# Estimates from a network trained on simulations for materials that may not exist

With ML-r²SCAN+rVV10 with HSE06 band edges, we obtain for the hexagonal cobalt(10-10)/bismuth oxyselenide (103) interface (remark: this method failed a lab check) a Φ_Bn of -0.40 eV. Calculations on the ruthenium aluminide (110)–fluorite-structured ceria(111) interface with ML-r²SCAN+rVV10 with HSE06 band edges yield a Φ_Bn of 0.76 eV. Calculations on Rb3TaTeSe3 (R3m) with ML-hybrid DFT (HSE06) yield a predicted E_gap of 2.79 eV. Calculations on amorphous Se46Mg30Ta24 oxynitride with 19% N with ML-hybrid DFT (HSE06) (remark: a learned potential made the glass) yield a predicted electronic gap counting tail states of 3.67 eV. Calculations on amorphous Sb29S61Se10 with ML-r²SCAN+D3 (remark: a learned potential made the glass) yield an E_form of -0.10 eV/atom. Calculations on a dilute Ru dopant in Zn (#217) with ML-DFT (r2SCAN) yield a solution enthalpy referenced to the pure solute element of -0.11 eV. Calculations on CaBe(VO₄)(OH) (#14) with ML-DFT (r2SCAN) yield a modulus of rigidity of 47.5 GPa. Calculations on La3SrRh (Cc) with ML-r²SCAN+rVV10 yield a modulus of rigidity of 11.6 GPa. Calculations on zinc germanium arsenide (110) grown on tin dioxide (100) with ML-r²SCAN+rVV10 with HSE06 band edges yield a valence band offset of ZnGeAs₂ with respect to SnO₂ of 3.15 eV. With ML-r²SCAN+U, we obtain for BiCo₂O₅ (#1) (remark: without LO-TO splitting) a highest phonon wavenumber at q = 0 (without LO–TO splitting) of 659 cm⁻¹. Calculations on Sr₂YAlO₅(100) (#62) with ML-DFT (r2SCAN) yield a surface energy σ of 1.27 J/m². Calculations on GdCl₃·6H₂O (#13) with ML-r²SCAN+rVV10 yield a predicted E_gap of 5.04 eV.